Estimates, from a fitted model

What's the ML-estimated high-frequency relative permittivity of Ag1 Lu1 O7 Ta2? It's 4.8. What's the ML-estimated high-frequency relative permittivity of PbTe2I4Cl4? It's 6.8.